compound & symmetry & system & method & remark & result \\
\hline
Li5MnN4 & Pmmn & - & ML-r²SCAN & - & formation enthalpy -0.6 eV per atom \\
V$_{2}$Mg$_{3}$O$_{8}$ & Cmce & paired Mg-on-V and V-on-Mg antisites, charge: 0 & ML-r²SCAN & - & site-exchange energy for two neighboring atoms 4.9 eV \\
Ag$_{2}$Mg$_{2}$Yb & I4/mmm & - & ML-r²SCAN & - & plasma frequency 5.6 eV \\
SiSb$_{3}$Pd$_{2}$O$_{12}$ & P4$_{1}$2$_{1}$2 & - & ML-HSE06 & - & predicted VBM–CBM gap 0.2 eV \\
CeB$_{2}$ (10$\bar{1}$2) & P6/mmm & - & ML-r²SCAN & - & surface energy per unit area 1.9 J/m2 \\
ordered In$_{0.75}$Al$_{0.25}$Sb & P$\bar{4}$3m & Cl interstitial ($\mathrm{Cl_{i}}$) & an ML model of the study of a defect (r2SCAN+rVV10, against HSE06's band edges) & further charges may be stable & defect formation energy E$_{f}$ (E$_{F}$ at midgap, most favorable chemical potentials) 2.3 eV \\
ordered Cs$_{0.5}$Rb$_{1.5}$SHI & R$\bar{3}$m & - & ML-r2SCAN+rVV10 & - & B$_{0}$ 13 GPa \\
NbC on top of AlGaSb$_{2}$(001) & - & - & ML-r²SCAN & - & interfacial energy 1.1 J/m2 \\
ordered Sn$_{0.125}$Ge$_{0.5}$Si$_{0.375}$ & Amm2 & missing Ge atom (VGe) & ML-r2SCAN with HSE06 band edges & further charges may be stable & acceptor ionization energy (0/1-) 0.4 eV \\
AgAsS & Cm & (001) surface & ML-RPBE & - & H adsorption energy (RPBE) 0.4 eV \\
Tl(0001) bonded to Al$_{2}$O$_{3}$(0001) (corundum structure) & - & - & ML-r2SCAN+rVV10 with HSE06 band edges & - & n-type SBH 4.8 eV \\
amorphous B$_{22.6}$Mg$_{12.9}$W$_{4.8}$O$_{56.7}$N$_{3}$ & - & - & ML-r2SCAN+rVV10 & a learned potential made the glass & mass per unit volume 3.3 g/cc \\
Ru$_{3}$S$_{2}$ (10$\bar{1}$4) & R32 & - & ML-RPBE & - & work function Φ 4.6 eV \\
La$_{2}$CaO$_{4}$ & Cmcm & - & ML-r²SCAN & - & ion-clamped dielectric constant (r²SCAN) 4.1 \\
tetragonal PdSe(001)/hexagonal InN(11$\bar{2}$0) junction & - & - & ML-r2SCAN+rVV10 with HSE06 band edges & - & E$_{v}$(film) - E$_{v}$(substrate) 0.4 eV \\
HfCeGe$_{2}$O$_{8}$ (310) & I$\bar{4}$m2 & - & ML-r²SCAN & - & valence band maximum below the vacuum level 7.2 eV \\